Machine-learning estimates, not calculations

We ran ML-estimated r2SCAN+rVV10 on cubic HoTl(100) on top of cubic PbTe(100) (remark: this method failed a lab check: work of separation) and found that its work of interfacial separation is 1.84 J/m².

We ran ML-estimated r2SCAN+rVV10 on monoclinic Ga<sub>2</sub>O<sub>3</sub>(100) on top of orthorhombic PtGeSe(100) and found that its work of interfacial separation is 0.67 J/m².

We ran ML-estimated r2SCAN+rVV10 on cubic ScAl<sub>3</sub>(100) on top of hexagonal MnTe(10-10) (remark: this method failed a lab check: work of separation) and found that its work of interfacial separation is 0.9 J/m².

When rhombohedral Ti<sub>8</sub>C<sub>5</sub>(01-12) on top of orthorhombic Ba<sub>3</sub>P<sub>4</sub>(110) is calculated with ML-estimated r2SCAN+rVV10 (remark: this method failed a lab check: work of separation), the work of interfacial separation is 1.81 J/m².

We ran ML-estimated r2SCAN+rVV10 on rhombohedral Ni<sub>3</sub>S<sub>2</sub>(21-31) on top of cubic antiperovskite Na<sub>3</sub>OCl(110) (remark: this method failed a lab check: work of separation) and found that its work of interfacial separation is 0.54 J/m².

We ran ML-estimated r2SCAN+rVV10 on α-Co<sub>2</sub>Si(001) on top of hexagonal La<sub>10</sub>Si<sub>8</sub>O<sub>3</sub>(10-10) and found that its work of interfacial separation is 2.89 J/m².

When orthorhombic PtSi(101) on top of rhombohedral Bi<sub>4</sub>Se<sub>3</sub>(0001) is calculated with ML-estimated r2SCAN+rVV10, the work of interfacial separation is 1.06 J/m².

When a Pt(001)/β-NaFeO2-structured MgSiN<sub>2</sub>(100) stack is calculated with ML-estimated r2SCAN+rVV10 (remark: this method failed its lab check), the work of separation (WoS) is 2.51 J/m².

We ran ML-estimated r2SCAN+rVV10 on hexagonal ZrB<sub>2</sub>(11-20) on top of rhombohedral Bi(0001) and found that its work of interfacial separation is 1.31 J/m².

We ran ML-estimated r2SCAN+rVV10 on a Sc(0001)/wolframite-structured ZnWO<sub>4</sub>(010) stack (remark: this method failed a lab check: a work of adhesion's change between two substrates) and found that its work of separation (WoS) is 3.27 J/m².

When Fm-3m Ag(111) on Cmcm TlI(001) is calculated with ML-estimated r2SCAN+rVV10 (remark: this method failed a lab check: work of separation), the work of interfacial separation is 0.67 J/m².

We ran ML-estimated r2SCAN+rVV10 on P6422 TaSi2(10-11) on Fm-3m Ag(100) and found that its work of interfacial separation is 2.14 J/m².